To the reader: each result here is what a machine-learned model estimates the named functional would give, not a calculation or measurement. Some random noise has been added.

Applied to the P-on-O substitution paired with one Pt atom in an interstitial position at nearest-neighbour distance in quartz-type GeO2, estimated HSE06 gives the binding energy (separated minus paired, all defects neutral) as 4.4 eV.
When Sc at an interstitial site where Hf5Si3 (Mn5Si3 type) meets Ge(110) (remark: an idealized interface) is treated with estimated r2SCAN, the interface segregation energy (lowest-energy interface site minus semiconductor bulk site) is about -2.52 eV.
Estimated defect-pair binding energy for As on the O sublattice next to a vacancy left by a missing O atom in anatase TiO2 (remark: all defects neutral) (estimated HSE06): 2.0 eV.
For a system consisting of the Ir(111)/ZnGa2O4(001) (spinel structure) junction incorporating 5.8 atoms/nm² of C (remark: not checked against measurements), the estimated r2SCAN relaxed interfacial work of separation is 0.7 J/m2.
System: a single N atom replacing O and an extra Au atom between lattice sites side by side in litharge-type SnO; functional: estimated HSE06; complex binding energy (sum of the two neutral formation energies minus that of the neutral pair): 0.07 eV.
Density functional theory with estimated r2SCAN puts the work of separation (relaxed separated slabs minus the joined interface, per unit area, with the impurity on its preferred side) for the Sr(001)/SnO(001) (litharge structure) stack with S at an areal density of 2.6 nm^-2 between the layers (remark: not checked against measurements) at 0.5 J/m².
For the binding energy (neutral pair relative to its separate neutral parts, positive if bound) for Ge with substitutional Zn on the Ge site sitting right next to Sn at a site normally held by Ge, the estimated HSE06 value is 0.0 eV.
Estimated r2SCAN predicts the best-site segregation energy (interface minus semiconductor interior) for a single Cu interstitial at the interface between NbS and Si(001) (remark: an idealized interface) to be -1.6 eV.
As for a single GaV defect in silicon after capturing interstitial Zn, the neutral-interstitial binding energy with estimated HSE06 comes out at 4.74 eV.
Turning to the Sc interstitial at the interface between amorphous Y0.6B0.4O1.5 and Si(001) (remark: an idealized interface; a learned potential made the glass), the estimated r2SCAN segregation energy (final minus initial energy as the dopant leaves the semiconductor interior for the best interface site) amounts to -2.2 eV.
According to estimated r2SCAN, the work of separation (relaxed, with the impurity staying on whichever surface gives the lower energy) for In(101)/CoSi2(110) (fluorite structure) with S impurities at 9.0e14 cm⁻² between film and substrate (remark: not checked against measurements) equals 0.90 J/m2.
The estimated r2SCAN prediction for the interfacial segregation energy of interstitial W at the boundary between Si(001) and a film of Y5Ge3 (remark: an idealized interface) is -2.1 eV.
Estimated defect binding energy (pair and separate parts all uncharged, positive means bound) for interstitial Fe and S at an interstitial site in adjacent positions in the silicon lattice (estimated HSE06): 1.55 eV.
The work of adhesion (energy per area to part the interface into relaxed surfaces, leaving the impurity where the energy is lower) for an overlayer of Mo(110) on ZrO2(001) (tetragonal zirconia structure) with a sheet density of 7.7e14 Si atoms per cm² at the buried interface (remark: not checked against measurements), according to estimated r2SCAN, is 0.7 J/m².
Result for the La4Rh3/Si(111) heterointerface hosting a single Se atom replacing Si (remark: an idealized interface), estimated r2SCAN level, segregation energy (final minus initial energy as the dopant leaves the semiconductor interior for the best interface site): -2.36 eV.
For the Pt(001)-on-Pd2Si(11-21) (Fe2P structure) interface carrying an amount of Zr equivalent to 1/3 ML (remark: not checked against measurements), the relaxed work of adhesion expected from estimated r2SCAN is 2.95 J/m2.
For a vacancy on the Mo sublattice and a single Mn atom replacing Mo side by side in MoS2 (P63/mmc) (remark: all defects neutral), the pairwise binding energy expected from estimated HSE06 is about 0.8 eV.
